Calculated results with some random noise added

## wurtzite GaN, nearest-neighbour pair of S occupying one N site and a single Sn atom replacing Ga
approximate HSE06 results
thermodynamic charge transition level (+2/+1) from the valence band: 3.28 eV

## HfO2 (space group Pca21), C on O's site next to a vacancy of O
approximate HSE06 results
binding energy of the complex formed via C_O(-2) + v_O(0) → C_O–v_O(-2): 0.34 eV

## monoclinic ZrO2 (space group P21/c), substitutional Sr on the Zr site as a nearest neighbour of C on the O sublattice
approximate HSE06 results
binding energy for C_O(-2) + Sr_Zr(-2) → C_O–Sr_Zr(-4): -1.72 eV

## wurtzite AlN, Zn replacing an Al atom paired with the Al vacancy
approximate HSE06 results
remark: Zn_Al–v_Al(-4) may not be converged; Zn_Al–v_Al can rearrange into a lower defect; v_Al can rearrange into a lower defect
energy lowering upon pairing, Zn_Al(-1) + v_Al(-3) → Zn_Al–v_Al(-4): -1.84 eV

## bixbyite In2O3 (space group Ia-3), Sn_In-Zr_In complex
approximate HSE06 results
neutral binding energy: 0.22 eV

## SiO2, N(O) diffusing via V(O), q = +1, α-quartz
approximate r2SCAN results
remark: r2SCAN's barrier changed by -0.33 eV from the smaller supercell to the larger, so it may not be converged in the cell's size; In r2SCAN a form with the empty site further from the guest, or the host further rearranged, lies up to 1.1 eV below the lowest compact form; The r2SCAN search in 72 sites also met a path whose top is at only about 3.4 eV
migration barrier (in all three dimensions): 3.73 eV

## LaAlO3 (space group R-3c), H migration by the interstitial mechanism, rhombohedral, charge -1
approximate r2SCAN results
activation energy for migration (within the (0 0 1) plane): 1.35 eV

## hexagonal La2O3 (space group P-3m1), N-on-O substitution and a vacancy left by a missing O atom on neighbouring sites
approximate HSE06 results
remark: a level of N_O–v_O may be missing
binding energy for N_O(-1) + v_O(+2) → N_O–v_O(+1): 0.6 eV

## β-Ga2O3, Al on Ga's site next to Hf on Ga's site
approximate HSE06 results
binding energy (positive if they attract) (between neutral defects): -0.24 eV

## α-Al2O3, O_i-O_i complex
approximate HSE06 results
remark: O_i–O_i(-4) may not be converged
E(-2/-4) − E_VBM: 4.22 eV

## 4H-SiC (space group P63mc), vanadium (V, which isn't a vacancy) on Si's site next to a vacancy of C
approximate DFT-HSE06 results
binding energy (positive if they attract) (vanadium_Si(-1) + v_C(-1) → vanadium_Si–v_C(-2)): 2.67 eV

## Si-I, Zn atom occupying a Si site
approximate HSE06 results
remark: at or just beyond a band edge in HSE06
+1/0 level, VBM-referenced: 0.08 eV

## HfZrO4 (space group Pc), C_O-C_O complex, an ordered alloy
approximate HSE06 results
remark: a level of C_O–C_O may be missing
+2/0 level, VBM-referenced: 3.55 eV

## cubic GaAs, N on As's site next to interstitial H
approximate HSE06 results
energy released by the reaction N_As(0) + H_i(+1) + e⁻ → N_As–H_i(0): 1.73 eV

## TiO2 (space group P42/mnm), interstitial Sn atoms in the +4 charge state, rutile
approximate r2SCAN results
migration enthalpy (along [1 0 0]): 1.48 eV

## diamond, P at a site normally held by C next to substitutional Al on the C site
approximate HSE06 results
binding energy (positive if they attract) (Fermi level at the valence band's top): -0.73 eV